Estimated by a model fitted to DFT

Calculations on P4/mmm TiAl(110) on R-3m PtCoO2(0001) with surrogate r²SCAN+rVV10 yield a W_sep of 6.59 J m-2.

With surrogate r²SCAN+rVV10, we obtain for P4132 Mo3Al2C(110) on Pm-3m FeNi3(110) a W_sep of 4.39 J m-2.

With surrogate r²SCAN+rVV10, we obtain for a cubic Pd13Te3 (111)/cubic VH2 (111) junction a W_sep of 2.35 J m-2.

With surrogate r²SCAN+rVV10, we obtain for a monoclinic Pt3Si (10-1)/orthorhombic YGe3 (010) junction a W_sep of 3.43 J m-2.

With surrogate r²SCAN+rVV10, we obtain for P4/mmm TaRu(110) on R-3c Cr2O3(0001) (remark: this method failed a lab check: work of separation) a W_sep of 3.24 J m-2.

Calculations on a TiSi2 (001) [Cmcm]/orthorhombic YSi (010) junction with surrogate r²SCAN+rVV10 yield a W_sep of 1.94 J m-2.

Calculations on I41/amd ThSiO4(110) on P63mc GaN(10-10) with surrogate r²SCAN+rVV10 yield a W_sep of 1.14 J m-2.

With surrogate r²SCAN+rVV10, we obtain for Pnma Cr3C(001) on I4/mmm TiAl3(112) a W_sep of 4.47 J m-2.

Calculations on Ir (001) deposited on ZnF2 (100) (rutile type) with surrogate r²SCAN+rVV10 (remark: this method has passed no lab check, and failed one on pairs that react) yield a W_sep of 0.86 J m-2.

With surrogate r²SCAN+rVV10, we obtain for P4/mmm TiAl(001) on I-4 Ni3P(100) a W_sep of 4.72 J m-2.

With surrogate r²SCAN+rVV10, we obtain for a cubic Cu (111)/orthorhombic LaRh (001) junction a W_sep of 2.47 J m-2.

With surrogate r²SCAN+rVV10, we obtain for a hexagonal LaGa2 (0001)/orthorhombic Pd2B (101) junction a W_sep of 2.96 J m-2.

With surrogate r²SCAN+rVV10, we obtain for a hexagonal Zr (0001)/cubic Au (100) junction a W_sep of 4.15 J m-2.

Calculations on P63/mmc GaSe(0001) on F-43m CdTe(110) with surrogate r²SCAN+rVV10 yield a W_sep of 0.19 J m-2.

With surrogate r²SCAN+rVV10, we obtain for I4/mmm SnF4(001) on Pbca PdS2(001) a W_sep of 0.26 J m-2.

Calculations on P63/mmc Be(10-10) on Pnma PdGe(111) with surrogate r²SCAN+rVV10 yield a W_sep of 2.82 J m-2.

With surrogate r²SCAN+rVV10, we obtain for a hexagonal Ti (10-11)/monoclinic Ba2TiO4 (010) junction (remark: this method failed a lab check: work of separation) a W_sep of 1.08 J m-2.

Calculations on P4/mbm YB4(001) on C2/c LaNbO4(110) with surrogate r²SCAN+rVV10 (remark: this method failed a lab check: work of separation) yield a W_sep of 2.26 J m-2.

Calculations on a cubic Co (110)/orthorhombic W2C (101) junction with surrogate r²SCAN+rVV10 yield a W_sep of 5.09 J m-2.

Calculations on Cu (001) deposited on NaF (001) (rock salt type) with surrogate r²SCAN+rVV10 (remark: this method failed a lab check: a work of adhesion's change between two substrates) yield a W_sep of 0.41 J m-2.

With surrogate r²SCAN+rVV10, we obtain for Li (110) deposited on YAlO3 (100) (orthorhombic perovskite type) (remark: this method failed a lab check: a work of adhesion's change between two substrates) a W_sep of 1.34 J m-2.

With surrogate r²SCAN+rVV10, we obtain for a rhombohedral HgIn (01-12)/cubic CaO (100) junction (remark: this method failed a lab check: work of separation) a W_sep of 0.61 J m-2.

With surrogate r²SCAN+rVV10, we obtain for a cubic CuAu3 (110)/orthorhombic Ba2ZnAs2 (010) junction (remark: this method failed a lab check: work of separation) a W_sep of 1.62 J m-2.

With surrogate r²SCAN+rVV10, we obtain for a hexagonal ZnO (10-10)/cubic NaI (100) junction a W_sep of 0.51 J m-2.

Calculations on TiAl (101) deposited on ZrO2 (001) (baddeleyite structure) with surrogate r²SCAN+rVV10 (remark: this method failed a lab check: a work of adhesion's change between two substrates) yield a W_sep of 2.18 J m-2.

With surrogate r²SCAN+rVV10, we obtain for Fe (110) deposited on SnO2-terminated BaSnO3 (001) (cubic perovskite type) (remark: this method failed a lab check: a work of adhesion's change between two substrates) a W_sep of 2.36 J m-2.

Calculations on Pmmn Cu3Ge(001) on Pm-3m Mg3NF3(100) with surrogate r²SCAN+rVV10 (remark: this method failed a lab check: work of separation) yield a W_sep of 1.18 J m-2.

With surrogate r²SCAN+rVV10, we obtain for Pm-3m AuZn(111) on R-3 NiTiO3(0001) (remark: this method failed a lab check: work of separation) a W_sep of 1.55 J m-2.

With surrogate r²SCAN+rVV10, we obtain for Pm-3m TlBr(110) on P63mc AlN(0001)B a W_sep of 1.19 J m-2.

With surrogate r²SCAN+rVV10, we obtain for a cubic LuIr2 (111)/cubic YRh2 (111) junction a W_sep of 5.06 J m-2.

Calculations on a hexagonal Re (10-10)/tetragonal HfH2 (101) junction with surrogate r²SCAN+rVV10 yield a W_sep of 3.93 J m-2.

With surrogate r²SCAN+rVV10, we obtain for a cubic TbHg (111)/cubic MgAu (111) junction a W_sep of 2.31 J m-2.